- ordered Cs1.5K0.5Te3 (P2_1/m): ML-r²SCAN effective hole mass 1.57 m0
- TaNi15Zr4 (P4/mmm), (001) face: ML-r²SCAN r2SCAN-calculated adsorption energy E_ads for NH3 -1.10 eV
- bcc Mo(110)/cubic NaF(100) interface: ML-r²SCAN+rVV10 with HSE06 band edges (remark: this method failed a lab check) electron Schottky barrier 3.07 eV
- chromium(III) fluoride (CrF3) (Pnma), vacant F site: ML-DD-RSH-CAM (remark: further charges may be stable) transition level ε(-/0) measured from the VBM 7.12 eV
- amorphous Ta58Ba25Ga12Au5: ML-r²SCAN (remark: a learned potential made the glass; the modulus is about 15% above a fully relaxed glass's) Young's modulus 45.1 GPa
- ordered CuIn0.5Ga0.5S2 (I-4), In-site Mg: ML-r²SCAN with HSE06 band edges (remark: further charges may be stable) transition level ε(-/0) measured from the VBM 0.08 eV
- amorphous NbScO4 on monolayer WS2: ML-r²SCAN with hybrid band edges (remark: a learned potential made the glass; this method failed a lab check) conduction-band offset ΔEc (insulator minus the semiconductor) 0.70 eV
- Cs2FTe2 (Immm), H in an interstitial position: an ML model of the study of a defect (r²SCAN+rVV10, against HSE06's band edges, with one trapped carrier's self-interaction removed) (remark: further charges may be stable) defect formation energy (DFE) with EF at the center of the band gap, under defect-favoring growth conditions 1.17 eV
- CaPd (Cmcm): ML-r²SCAN (remark: without LO-TO splitting) top zone-centre optical mode 190 cm-1
- Bi6CoPd (Pm-3), (211) surface: ML-r²SCAN surface energy σ 0.53 J/m^2
- RuAl(110)/YB6(111) (calcium hexaboride type) interface: ML-r²SCAN+rVV10 (remark: this method failed a lab check) interface separation energy 2.88 J/m^2
- Sm2Be2O5 (C2/c): ML-r²SCAN (remark: without LO-TO splitting) top zone-centre optical mode 867 cm-1
- amorphous W-S-Al (29 at.% S and 21 at.% Al, balance W): ML-r²SCAN (remark: a learned potential made the glass) low-frequency dielectric constant 16.8
- Cu2FeS3 (Cc), (11-1) face: ML-r²SCAN surface energy σ 0.54 J/m^2
- amorphous Se-Mg-Sb (23 at.% Mg and 20 at.% Sb, balance Se): ML-r²SCAN with HSE06's shift (remark: a learned potential made the glass; this method failed a lab check) predicted Tauc band gap 1.94 eV
- KZrTa14V4N18 (P4/mmm): ML-r²SCAN predicted band-gap energy 0.00 eV